Learned estimates of DFT results for materials that may not exist

We ran ML-HSE06 + SOC on In0.25Al0.75As0.25P0.75/AlAs0.5625P0.4375 on GaP(001) (remark: this method failed a lab check) and found that its electron barrier from the first layer into the second is -0.04 eV. When the InP/Al0.0625Ga0.9375As0.0625Sb0.9375 heterojunction on a (001) Zn0.125Cd0.875Se substrate is calculated with ML-HSE06 + SOC (remark: this method failed a lab check), the electron barrier from the first layer into the second is 0.48 eV. When In0.0625Al0.9375As0.4375P0.5625/GaAs0.875P0.125 on GaP(001) is calculated with ML-HSE06 + SOC (remark: this method failed a lab check), the electron barrier from the first layer into the second is 0.51 eV. We ran ML-HSE06 + SOC on the SiGe (Ge content 40.625%)/SiGe (Ge content 53.125%) heterojunction on a (001) Ge substrate (remark: this method failed a lab check) and found that its electron barrier from the first layer into the second is 0.12 eV. We ran ML-HSE06 + SOC on the GaP/Al0.1875Ga0.8125As0.0625P0.9375 heterojunction on a (001) GaP substrate (remark: this method failed a lab check) and found that its electron barrier from the first layer into the second is -0.10 eV. We ran ML-HSE06 + SOC on the HgMgTe (Hg content 62.5%)/Cd0.25Mg0.75Se0.25Te0.75 heterojunction on a (001) CdTe substrate (remark: this method failed a lab check) and found that its electron barrier from the first layer into the second is 0.92 eV. We ran ML-HSE06 + SOC on the Al0.9375Ga0.0625As0.9375Sb0.0625/AlP heterojunction on a (001) AlAs0.875Sb0.125 substrate (remark: this method failed a lab check) and found that its electron barrier from the first layer into the second is -0.49 eV. When In0.875Al0.125P0.9375Sb0.0625/MgSe0.8125Te0.1875 on In0.25Ga0.75As(001) is calculated with ML-HSE06 + SOC (remark: this method failed a lab check), the electron barrier from the first layer into the second is 0.57 eV. When In0.0625Ga0.9375As/GaAs on GaAs(001) is calculated with ML-HSE06 + SOC (remark: this method failed a lab check), the electron barrier from the first layer into the second is 0.09 eV. We ran ML-HSE06 + SOC on the InGaAs (In content 62.5%)/GaAsSb (Sb content 50%) heterojunction on a (001) In0.3125Al0.6875As0.4375Sb0.5625 substrate (remark: this method failed a lab check) and found that its electron barrier from the first layer into the second is 0.44 eV. We ran ML-HSE06 + SOC on Al0.375Ga0.625As/In0.3125Al0.6875As0.4375P0.5625 on GaAs(001) (remark: this method failed a lab check) and found that its electron barrier from the first layer into the second is -0.19 eV. When the InAsSb (Sb content 6.25%)/In0.25Al0.75As0.1875Sb0.8125 heterojunction on a (110) InP substrate is calculated with ML-HSE06 + SOC (remark: this method failed a lab check), the electron barrier from the first layer into the second is 0.87 eV. When the HgZnS (Hg content 50%)/MgSeTe (Te content 25%) heterojunction on a (001) AlAs0.8125Sb0.1875 substrate is calculated with ML-HSE06 + SOC (remark: this method failed a lab check), the electron barrier from the first layer into the second is 1.43 eV. We ran ML-HSE06 + SOC on the InGaP (In content 93.75%)/In0.25Al0.4375Ga0.3125As heterojunction on a (110) In0.8125Ga0.1875P substrate (remark: this method failed a lab check) and found that its electron barrier from the first layer into the second is 0.20 eV. When InAs/Al0.6875Ga0.3125Sb on InP(001) is calculated with ML-HSE06 + SOC (remark: this method failed a lab check), the electron barrier from the first layer into the second is 1.07 eV. When In0.5Ga0.5As/AlAs on InP(110) is calculated with ML-HSE06 + SOC (remark: this method failed a lab check), the electron barrier from the first layer into the second is 0.72 eV. When the GaAsP (P content 56.25%)/AlGaSb (Al content 12.5%) heterojunction on a (001) GaAs substrate is calculated with ML-HSE06 + SOC (remark: this method failed a lab check), the electron barrier from the first layer into the second is -0.09 eV. We ran ML-HSE06 + SOC on the MgZnO (Mg content 18.75%)/AlN heterojunction on a (0001) Al0.5Ga0.5N substrate (remark: this method failed a lab check) and found that its electron barrier from the first layer into the second is 1.52 eV. When In0.875Ga0.125As/In0.25Al0.75As on AlAs0.375Sb0.625(001) is calculated with ML-HSE06 + SOC (remark: this method failed a lab check), the electron barrier from the first layer into the second is 0.97 eV. When the Al0.75Ga0.25P0.625Sb0.375/AlGaAs (Al content 56.25%) heterojunction on a (001) Al0.25Ga0.75As substrate is calculated with ML-HSE06 + SOC (remark: this method failed a lab check), the electron barrier from the first layer into the second is 0.25 eV. We ran ML-HSE06 + SOC on the HgZnSe (Hg content 31.25%)/InGaAs (In content 50%) heterojunction on a (001) In0.625Ga0.375As substrate (remark: this method failed a lab check) and found that its electron barrier from the first layer into the second is -0.04 eV. We ran ML-HSE06 + SOC on In0.125Ga0.875As/AlAs0.875Sb0.125 on In0.25Ga0.75As(001) (remark: this method failed a lab check) and found that its electron barrier from the first layer into the second is 0.40 eV. We ran ML-HSE06 + SOC on the CdS0.25Se0.375Te0.375/Al0.8125Ga0.1875As0.25Sb0.75 heterojunction on a (001) CdSe0.75Te0.25 substrate (remark: this method failed a lab check) and found that its electron barrier from the first layer into the second is 0.88 eV. When the InGaAs (In content 12.5%)/In0.125Al0.625Ga0.25As heterojunction on a (110) GaAs substrate is calculated with ML-HSE06 + SOC (remark: this method failed a lab check), the electron barrier from the first layer into the second is 0.35 eV. When the MgZnO (Mg content 25%)/InGaN (In content 18.75%) heterojunction on a (0001) GaN substrate is calculated with ML-HSE06 + SOC (remark: this method failed a lab check), the electron barrier from the first layer into the second is -0.52 eV. We ran ML-HSE06 + SOC on the In0.1875Al0.3125Ga0.5As/Zn0.4375Mg0.5625S0.1875Se0.8125 heterojunction on a (001) Si substrate (remark: this method failed a lab check) and found that its electron barrier from the first layer into the second is -0.01 eV. When In0.625Al0.375As0.25P0.75/AlAs0.0625P0.9375 on InP(001) is calculated with ML-HSE06 + SOC (remark: this method failed a lab check), the electron barrier from the first layer into the second is -0.38 eV. We ran ML-HSE06 + SOC on the Hg0.5625Zn0.4375S0.3125Te0.6875/MgSe heterojunction on a (110) GaSb substrate (remark: this method failed a lab check) and found that its electron barrier from the first layer into the second is 1.10 eV. We ran ML-HSE06 + SOC on the GaAsSb (Sb content 56.25%)/GaAs heterojunction on a (110) GaAs substrate (remark: this method failed a lab check) and found that its electron barrier from the first layer into the second is -0.01 eV. We ran ML-HSE06 + SOC on the In0.1875Ga0.8125As0.3125Sb0.6875/InAlAs (In content 18.75%) heterojunction on a (001) AlAs0.4375Sb0.5625 substrate (remark: this method failed a lab check) and found that its electron barrier from the first layer into the second is 0.29 eV. We ran ML-HSE06 + SOC on the InAlAs (In content 50%)/MgSSe (Se content 6.25%) heterojunction on a (001) GaSb substrate (remark: this method failed a lab check) and found that its electron barrier from the first layer into the second is 0.69 eV. We ran ML-HSE06 + SOC on the InGaSb (In content 6.25%)/InAs heterojunction on a (001) In0.3125Al0.6875As0.4375Sb0.5625 substrate (remark: this method failed a lab check) and found that its electron barrier from the first layer into the second is -0.87 eV.